Machine-learned estimates follow: all values approximate what the named method would give, and none is a calculation or measurement. Some random noise has been added.

Checked the surrogate r2SCAN segregation energy for B on the Ge sublattice placed at the AuCu (relaxed from COD 9004223)-on-Ge(110) interface (remark: an idealized interface) and got -0.2 eV.
The table lists the surrogate r2SCAN segregation energy (dopant energy at the best interface site minus that inside the semiconductor) for a single Ga atom replacing Si at the junction of ZrW2 (relaxed from COD 1540828) and Si(001) (remark: an idealized interface) as -0.9 eV.
Surrogate r2SCAN predicts the segregation energy (best interface site versus semiconductor bulk, negative values favour pile-up) for interstitial Li at the interface between PtGe and Si(111) (remark: an idealized interface) to be -0.69 eV.
Modelling the PdSi/SiGe(110) interface with Te on a host lattice site (remark: an idealized interface) with surrogate r2SCAN, one finds that the bulk-to-interface segregation energy is -2.07 eV.
In the surrogate r2SCAN description of interstitial S in the interfacial region of ScNi5 (relaxed from COD 1523295)/SiGe(110) (remark: an idealized interface), the minimum segregation energy (interface minus semiconductor interior, at the most favourable site) is -3.5 eV.
With surrogate r2SCAN, the interface segregation energy for the O_i defect where Y5Sn3 (relaxed from COD 1527516) meets Si(001) (remark: an idealized interface) is -0.5 eV.
In this work, the interfacial segregation energy (energy at the preferred interface site, taking the semiconductor interior as zero) for one Ag atom in an interstitial position at the Ge(001) face beneath a layer of AuCu (remark: an idealized interface) at the surrogate r2SCAN level is -1.80 eV.
